Calculated results with some random noise added

## monoclinic hafnium(IV) oxide (P2$_{1}$/c), La$_{Hf}$-Lu$_{Hf}$ complex
approximate HSE06 results
binding energy (positive if they attract) (La_Hf(-1) + Lu_Hf(-1) → La_Hf–Lu_Hf(-2)): -0.37 eV